Learned estimates of DFT results for real and hypothetical materials (not simulated directly):

We ran ML-DFT (r2SCAN) on a (1-11) slab of InAlO3 (P1) (from the bulk band edges) and found that its E_vac − E_VBM is 7.28 eV.
We ran ML-hybrid DFT (HSE06) on a (120) slab of C22H15Cl2O6P (P1) (from the bulk band edges) and found that its E_vac − E_VBM is 6.55 eV.